Surrogate-model predictions

P4_2/nmc HfO2(101)/I4_1/amd YVO4(100) was studied in ML-r2SCAN+rVV10, where its work of separation per unit area equals 1.4 J m⁻².